Compound; Symmetry; Method; Remark; Result
Tl (0001)/polar orthorhombic hafnia-structured HfO2 (100) interface; -; ML-r²SCAN+rVV10 with HSE06 band edges; -; electron Schottky barrier 1.46 eV
amorphous Co67Fe11B12Hf10; -; ML-r2SCAN meta-GGA; "a learned potential made the glass; the modulus is about 15% above a fully relaxed glass's"; E 159 GPa
orthorhombic Al2ZnPd2Ni; #26; ML-r2SCAN meta-GGA; -; formation enthalpy -0.66 eV atom⁻¹
Ba solute in Ir at 600 K; -; ML-r2SCAN meta-GGA; -; intergranular segregation free energy -2.68 eV